Properties predicted by machine learning for possibly hypothetical materials.

- Ir6Co9In3Al2Ta7 in Cm: ML-r2SCAN meta-GGA R(450 nm) 52.7 %
- Pr4La4Si5Sb in I-4: ML-r2SCAN meta-GGA R(450 nm) 43.8 %
- Ru3NiSr2 in R-3m: ML-r2SCAN meta-GGA R(450 nm) 59.3 %
- Rh6Ag10Ga15Ca9 in P2: ML-r2SCAN meta-GGA R(450 nm) 54.1 %
- Rh4CuLi3 in P4/mmm: ML-r2SCAN meta-GGA R(450 nm) 61.2 %
- Rh4Ag5Sc10Mg2 in Cmm2: ML-r2SCAN meta-GGA R(450 nm) 41.2 %
- PtPd2IrCu2Ca6 in Pmm2: ML-r2SCAN meta-GGA R(450 nm) 46.6 %
- Nb2CdP in P21/m: ML-r2SCAN meta-GGA R(450 nm) 49.7 %
- In11Mg11Y3Pr3 in Immm: ML-r2SCAN meta-GGA R(450 nm) 61.1 %
- YbPtGe in F-43m: ML-r2SCAN meta-GGA R(450 nm) 40.5 %
- GaAg2Ba in R-3m: ML-r2SCAN meta-GGA R(450 nm) 44.5 %
- InPt2La in Amm2: ML-r2SCAN meta-GGA R(450 nm) 49.4 %